These calculated values have been blurred a little, so none is exact

Q: What does approximate HSE06 hybrid DFT give for an In–Li defect pair (In_{Zn}–Li_{Zn}) in zinc oxide (ZnO) (remark: Li_Zn probably holds its hole too weakly here)?
A: The binding energy (positive if they attract) (Fermi level at mid-gap) is 0.65 eV.

Q: What does approximate HSE06 hybrid DFT give for a S-on-O substitution in monoclinic hafnium oxide (No. 14)?
A: The transition level above valence band (+4/+2) is 1.79 eV.

Q: What does approximate HSE06 hybrid DFT give for a F–vacancy defect pair (F_{O}–V_{La}) in rhombohedral lanthanum aluminate?
A: The binding energy (positive if they attract) (Fermi level at the valence band's top) is -0.19 eV.

Q: What does approximate HSE06 hybrid DFT give for an O–Ti defect pair (O_{N}–Ti_{Al}) in aluminum nitride (AlN)?
A: The binding energy (positive if they attract) (between neutral defects) is 1.65 eV.

Task: estimate the approximate HSE06 hybrid DFT result for a F–vacancy defect pair (F_{O}–V_{Y}) in cubic yttrium oxide (remark: the host may rearrange around F_O–v_Y(+2); the host may rearrange around v_Y(+1)).
Answer: binding energy (positive if they attract) (F_O(+1) + v_Y(+1) → F_O–v_Y(+2)) 0.69 eV

Task: estimate the approximate HSE06 hybrid DFT result for the S–vacancy pair (S_{C}–V_{C}) in diamond (carbon).
Answer: binding energy (positive if they attract) (S_C(0) + v_C(-1) → S_C–v_C(-1)) 9.97 eV

Task: estimate the approximate HSE06 hybrid DFT result for C on O's site next to La on Hf's site in HfZrO4 (Pc) (an ordered alloy).
Answer: transition level above valence band (-1/-3) 4.05 eV

Q: What does approximate HSE06 hybrid DFT give for Mg on Ti's site next to Nb on Ti's site in rutile TiO2 (P42/mnm) (remark: sensitive to the host's soft mode)?
A: The binding energy (positive if they attract) (Mg_Ti(-2) + Nb_Ti(+1) → Mg_Ti–Nb_Ti(-1)) is -0.03 eV.

Task: estimate the approximate HSE06 hybrid DFT result for an Y–vacancy defect pair (Y_{Hf}–V_{O}) in tetragonal hafnium silicate (HfSiO4) (No. 141).
Answer: binding energy (positive if they attract) (Y_Hf(-1) + v_O(-1) → Y_Hf–v_O(-2)) -0.66 eV

Q: What does approximate HSE06 hybrid DFT give for a Se–H defect pair (Se_{Si}–H_{i}) in silicon (Si)?
A: The transition level above valence band (+1/0) is 1.38 eV.

Q: What does approximate HSE06 hybrid DFT give for an In–Si defect pair (In_{Ge}–Si_{Ge}) in germanium (Ge)?
A: The binding energy (positive if they attract) (Fermi level at mid-gap) is 0.18 eV.

Task: estimate the approximate HSE06 hybrid DFT result for a N–Na defect pair (N_{O}–Na_{Mg}) in magnesium oxide (MgO).
Answer: binding energy (positive if they attract) (N_O(+1) + Na_Mg(-1) → N_O–Na_Mg(0)) 0.48 eV